Surrogate-model predictions for materials that may not exist:

[ML-HSE06 hybrid DFT] ScInO3 (C2/c): estimated band gap = 4.3 eV
[ML-HSEsol] Ge₂₇S₂₆Cl (No. 216): estimated band gap = 0.0 eV